These calculated values have been blurred a little, so none is exact.

Within approximate r2SCAN with HSE06 band edges, the p-SBH for the Ga3Ir/a-ZrO2 interface (remark: a learned potential made the glass; doubtful) comes to about 4.2 eV.
[approximate r2SCAN with HSE06 band edges] The p-SBH for largely disordered Al3Lu on amorphous HfO2 with 4.5 O/nm² between them (remark: a learned potential made the glass; doubtful) is about 4.38 eV.
Next is a film of a-Ba2Ga2O5 on 4H-SiC (remark: a learned potential made the glass), where approximate r2SCAN with hybrid band edges puts the valence-edge offset (barrier for holes) at about 2.38 eV.
What does approximate r2SCAN with HSE06 band edges give for the p-SBH of YGa6 on AlGaSb2(001) (remark: this method failed its lab check)? about 0.5 eV.
The value we adopt for the approximate r2SCAN with HSE06 band edges p-SBH of the crystalline TaC/a-Al2O3 interface, interfacial oxygen 2 nm⁻² (remark: a learned potential made the glass; doubtful) is 3.54 eV.
Within the approximate r2SCAN with HSE06 band edges approximation, the p-SBH for the crystalline IrNb/a-Al2O3 interface, interfacial oxygen 2 nm⁻² (remark: a learned potential made the glass; doubtful) takes the value about 4.0 eV.
The short answer is that the approximate r2SCAN+rVV10 with HSE06 band edges p-SBH for Au (111) (Fm-3m) on top of PbSe (111) (Fm-3m) (remark: this method failed a lab check: a barrier's change between two metals on one substrate) is about 0.24 eV.
Turning to a VB/diamond (111) Schottky contact (remark: this method failed its lab check), the approximate r2SCAN with HSE06 band edges p-SBH amounts to 1.4 eV.
The approximate r2SCAN with HSE06 band edges prediction for the p-SBH of a ScAs/CdZnTe2 (001) Schottky contact (remark: this method failed a lab check: a barrier's change between two contacts on one III–V crystal; this method failed a lab check: a barrier's change between two nitrides or other such compounds on Si or Ge) is about 0.63 eV.
In the approximate r2SCAN with HSE06 band edges description of a PtGe/GaN (10-10) Schottky contact (remark: this method failed its lab check), the p-SBH is 1.9 eV.
Approximate r2SCAN with HSE06 band edges p-SBH for a ScIr2/ZnO (000-1) Schottky contact (remark: this method failed its lab check): about 2.44 eV.
